# ML estimates

non-crystalline Ge–Sb–Te–Se (15 at.% Ge, 14 at.% Sb, 61 at.% Te and 10 at.% Se)
functional: ML-r²SCAN+D3
remark: a learned potential made the glass
estimated band gap excluding tail states: 1.00 eV

junction between In₀.₃₁₂₅Ga₀.₆₈₇₅As₀.₃₇₅P₀.₆₂₅ and Al₀.₅₆₂₅Ga₀.₄₃₇₅As on InP(001)
functional: ML-HSE06+SOC
remark: this method failed a lab check
valence band offset ΔEv (positive if lower in Al₀.₅₆₂₅Ga₀.₄₃₇₅As): 0.08 eV

diamond (C), substitutional boron (B_C)
functional: ML-r²SCAN with HSE06 band edges
remark: further charges may be stable
(0/-1) acceptor level above the valence band: 0.64 eV

orthorhombic Zr₇Nb₆Si₂O₂₅ (C222₁, orthorhombic)
functional: ML-B3LYP
estimated energy band gap: 1.89 eV